Estimates from a network trained on simulations (not simulated directly):

- HfMg7Li6P8 [#216], Vac_Li^0 defect, Li-rich conditions: ML-r²SCAN defect formation enthalpy ΔH_f 2.4 eV
- PbNaB5O9 [#14], Si_B defect: ML-r2SCAN with HSE06 band edges (remark: further charges may be stable) (+/0) defect level above the top of the valence band 4.3 eV